| compound | space group | method | C_abs/V of a small sphere in water (400–700 nm) [μm²/μm³] |
|---|---|---|---|
| IrPt4La4 | I4/mmm, #139 | ML-r2SCAN | 15 |
| K10Cu3PbSe9 | P3m1, #156 | ML-r2SCAN+rVV10 | 3.2 |
| SmZrTi3Mn9Pt42 | P4/mmm, #123 | ML-r2SCAN | 9 |
| NaZn4Sb3 | P6_3/mmc, #194 | ML-r2SCAN+rVV10 | 5.0 |
| TaCo6Pd5 | Immm, #71 | ML-r2SCAN | 12 |
| ordered LaGa2As0.5P1.5 | P-4m2, #115 | ML-r2SCAN | 12 |
| VTiAg6 | P4/mmm | ML-r2SCAN | 19 |
| TiMo2CoP4 | P-3m1, #164 | ML-r2SCAN | 12 |
| Cu4AlGe8 | Pmmm | ML-r2SCAN | 10 |
| Y4ScSe7 | Cm | ML-r2SCAN | 2.5 |
| Y4Al2Pd17Pb2 | P-62m | ML-r2SCAN | 15 |
| Sc3Ni6Ga2 | Im-3m | ML-r2SCAN | 17 |